crystal & functional & remark & result \\
\hline
BaTiO3/SrSn0.75Zr0.25O3 on a (001) LaGaO3 substrate & an ML model of a dielectric-dependent hybrid+SOC & this method failed a lab check & valence band offset Ev(BaTiO3) − Ev(SrZr0.25Sn0.75O3) 1.04 eV \\
KNbO3/BaTi0.25Zr0.75O3 on a (001) SrTiO3 substrate & an ML model of a dielectric-dependent hybrid+SOC & this method failed a lab check & valence band offset Ev(KNbO3) − Ev(BaZr0.75Ti0.25O3) 0.10 eV \\
β-Ga0.5Al1.5O3/β-Al1.25In0.25Ga0.5O3 on a (001) β-Al0.75Ga1.25O3 substrate & an ML model of a dielectric-dependent hybrid+SOC & this method failed a lab check & valence band offset Ev(β-Al1.5Ga0.5O3) − Ev(β-Al1.25In0.25Ga0.5O3) -0.13 eV \\
KTa0.5Nb0.5O3/SrHfO3 on AgNbO3(001) & an ML model of a dielectric-dependent hybrid+SOC & this method failed a lab check & valence band offset Ev(KTa0.5Nb0.5O3) − Ev(SrHfO3) 0.21 eV \\
β-AlGa0.75In0.25O3/β-Ga0.5Al1.5O3 on a (010) β-Ga2O3 substrate & an ML model of a dielectric-dependent hybrid+SOC & this method failed a lab check & valence band offset Ev(β-AlIn0.25Ga0.75O3) − Ev(β-Al1.5Ga0.5O3) 0.05 eV \\
LaScO3/PbSn0.25Hf0.75O3 on a (001) SrTiO3 substrate & an ML model of a dielectric-dependent hybrid+SOC & this method failed a lab check & valence band offset Ev(LaScO3) − Ev(PbHf0.75Sn0.25O3) -0.64 eV \\
SrHf0.5Sn0.5O3/K0.5Ag0.5TaO3 on NdGaO3(001) & an ML model of a dielectric-dependent hybrid+SOC & this method failed a lab check & valence band offset Ev(SrHf0.5Sn0.5O3) − Ev(K0.5Ag0.5TaO3) -0.92 eV \\
AgNbO3/KTaO3 on a (001) SrTiO3 substrate & an ML model of a dielectric-dependent hybrid+SOC & this method failed a lab check & valence band offset Ev(AgNbO3) − Ev(KTaO3) 1.06 eV \\
La0.5Y0.5Al0.75Sc0.25O3/SrTiO3 on a (001) KTa0.75Sb0.25O3 substrate & an ML model of a dielectric-dependent hybrid+SOC & this method failed a lab check & valence band offset Ev(La0.5Y0.5Al0.75Sc0.25O3) − Ev(SrTiO3) -0.39 eV \\
PbSn0.25Zr0.75O3/Sr0.5Ca0.5Sn0.25Ti0.75O3 on a (001) KTaO3 substrate & an ML model of a dielectric-dependent hybrid+SOC & this method failed a lab check & valence band offset Ev(PbZr0.75Sn0.25O3) − Ev(Sr0.5Ca0.5Sn0.25Ti0.75O3) 0.79 eV \\
β-Al1.25In0.5Ga0.25O3/β-Al0.5In0.25Ga1.25O3 on a (010) β-Ga2O3 substrate & an ML model of a dielectric-dependent hybrid+SOC & this method failed a lab check & valence band offset Ev(β-Al1.25In0.5Ga0.25O3) − Ev(β-Al0.5In0.25Ga1.25O3) -0.24 eV \\
SrTi0.75Sn0.25O3/KTaO3 on a (001) SrHf0.5Sn0.5O3 substrate & an ML model of a dielectric-dependent hybrid+SOC & this method failed a lab check & valence band offset Ev(SrSn0.25Ti0.75O3) − Ev(KTaO3) 0.11 eV \\
KTaO3/AgNb0.5Ta0.5O3 on a (001) BiScO3 substrate & an ML model of a dielectric-dependent hybrid+SOC & this method failed a lab check & valence band offset Ev(KTaO3) − Ev(AgTa0.5Nb0.5O3) -0.67 eV \\
β-Ga2O3/β-Al1.5Ga0.5O3 on β-Ga2O3(001) & an ML model of a dielectric-dependent hybrid+SOC & this method failed a lab check & valence band offset Ev(β-Ga2O3) − Ev(β-Al1.5Ga0.5O3) 0.28 eV \\
YScO3/SrTiO3 on a (001) Ba0.5Ca0.5HfO3 substrate & an ML model of a dielectric-dependent hybrid+SOC & this method failed a lab check & valence band offset Ev(YScO3) − Ev(SrTiO3) -0.38 eV \\
K0.5Na0.5TaO3/LaAl0.25Lu0.75O3 on Ba0.5Pb0.5TiO3(001) & an ML model of a dielectric-dependent hybrid+SOC & this method failed a lab check & valence band offset Ev(K0.5Na0.5TaO3) − Ev(LaAl0.25Lu0.75O3) -0.61 eV \\